These calculated values have been blurred a little, so none is exact

We ran approximate hybrid DFT (HSE06) on Ta on the Hf site adjacent to Sr on the Hf site (Ta_Hf–Sr_Hf) in ferroelectric orthorhombic HfO₂ (remark: some electrons of Sr_Hf–Ta_Hf(-6) may be the host's own; Sr_Hf–Ta_Hf(-6) may not be converged; some electrons of Ta_Hf(-4) may be the host's own) and found that its association energy (Sr_Hf (q = -2) + Ta_Hf (q = -4) → (Sr_Hf–Ta_Hf) (q = -6), energy released on pairing) is -0.69 eV.